formula & space group & case & functional & remark & result \\
\hline
SbSi on amorphous HfO2 & - & - & ML-r²SCAN & a learned potential made the glass & unrelaxed work of separation 0.85 J/m2 \\
BaO$_3$Zn$_2$ & Immm & Ba-site Y (Y$_\text{Ba}$) & ML-r²SCAN with HSE06 band edges & further charges may be stable & (+1/0) thermodynamic transition level above the valence band edge 3.13 eV \\
F$_2$La$_2$NiS$_3$ (110) & Cccm & from the bulk band edges & ML-r²SCAN+U & - & valence band maximum below the vacuum level 5.44 eV \\
Hf$_2$Cu in contact with GaAs (001) & - & - & ML-r²SCAN with HSE06 band edges & this method failed a lab check & electron barrier height 0.44 eV \\
CaGa$_2$Se$_4$ & C2/m & - & ML-r²SCAN+rVV10 & - & formation energy from the elements -1.11 eV/atom \\
a-Se-Si-Ge-P (21 at.% Si, 12 at.% Ge and 1 at.% P, balance Se) & - & - & ML-r²SCAN & a learned potential made the glass & static dielectric constant 6.68 \\
Ge$_2$O$_7$ScY & C2 & - & ML-HSE06 & - & ε$_∞$ 3.28 \\
P4$_1$2$_1$2 TeO$_2$ (110) on a P$\bar{3}$1m SrSb$_2$O$_6$ (11$\bar{2}$0) substrate & - & - & ML-r²SCAN+rVV10 & this method failed a lab check & ideal work of separation (W$_{sep}$) 1.01 J/m2 \\
Co$_4$CrMo$_3$S$_{12}$ & Pnma & Cr-site P (P$_\text{Cr}$), in the growth that favours it most & ML-r²SCAN+rVV10 with HSE06 band edges & further charges may be stable & E$_{form}$ (E$_F$ at midgap) 1.02 eV \\
LaO$_2$Rb & R$\bar{3}$m & at 300 K & ML-r²SCAN & - & isotopically pure lattice thermal conductivity 4.3 W/(m K) \\
a-Sc$_{37.1}$Mg$_{6.6}$O$_{44.5}$N$_{11.8}$ & - & - & ML-r²SCAN+rVV10 & a learned potential made the glass & dens. 3.73 g/cm3 \\
β-Al$_{0.25}$Ga$_{1.75}$O$_3$/β-In$_{0.5}$Ga$_{1.5}$O$_3$, coherently strained to (010)-oriented β-Al$_{0.25}$Sc$_{0.25}$Ga$_{1.5}$O$_3$ & - & - & an ML model of a dielectric-dependent hybrid+SOC & this method failed a lab check & ΔE$_c$ (β-In$_{0.5}$Ga$_{1.5}$O$_3$ relative to β-Al$_{0.25}$Ga$_{1.75}$O$_3$) -0.79 eV \\